* melt-quenched amorphous Hf30.5Si4.6O54.5N10.4: ML-r²SCAN (remark: a learned potential made the glass) low-frequency dielectric constant 18.5
* melt-quenched amorphous Si17.1Al9.1P7.4O66.4: ML-r2SCAN+rVV10 (remark: a learned potential made the glass) E-modulus 67 GPa
* NbNa3Ba2Ge4O10 [C2/m]: ML-r²SCAN shear elastic modulus 30.2 GPa
* (10-11) NbAgS2 surface [P-6m2]: ML-r2SCAN+rVV10 specific surface energy 1.17 J m-2
* Mn25Ca2P12 [Pbam]: ML-r²SCAN ħω_p 1.21 eV
* Hg3GeTe2F6 [P-3m1]: ML-r2SCAN+rVV10 electron effective mass m* 0.53 m_e
* silicon (100) (Fd-3m)/Ba3As2O8 (01-12) (R-3m) interface: ML-r2SCAN+rVV10 (remark: this method failed a lab check) ideal work of separation 1.03 J m-2
* AlS [Fm-3m]: ML-r2SCAN+rVV10 shear elastic modulus 42.0 GPa
* melt-quenched amorphous arsenic-tellurium-selenium (59 at.% As, 22 at.% Te and 19 at.% Se): ML-r2SCAN+D3 (remark: a learned potential made the glass) ΔE_form 0.09 eV per atom
* CdCu2GeTe3S [Cm], for T = 300 K: ML-r2SCAN+rVV10 kL (no isotope scattering) 3.9 W m⁻¹ K⁻¹
* La0.5Y0.5Al0.5In0.5O3/Ba0.5Sr0.5TiO3 heterojunction, strained to SrTiO3 (001): an ML model of a dielectric-dependent hybrid + SOC (remark: this method failed a lab check) conduction band offset ΔEc (positive if lower in La0.5Y0.5Al0.5In0.5O3) -2.66 eV
* melt-quenched amorphous selenium-sulfur (36 at.% Se and 64 at.% S): an ML model of a learned potential mass density 2.75 g/cm^3
* Sb3Te3AsSe3 [R3m]: ML-r²SCAN predicted electronic band gap 0.34 eV
* V4SrCaN8 [P-31m]: ML-r²SCAN r2SCAN electronic dielectric constant 7.76
* Pu3TeS3 [P2_1/m]: ML-r2SCAN+rVV10 shear elastic modulus 28.3 GPa
* indium monosulfide (010) (Pnnm)/tin dioxide (100) (P4_2/mnm) heterojunction: ML-r2SCAN+rVV10 with HSE06 band edges valence band offset ΔEv (positive if lower in SnO2) 2.53 eV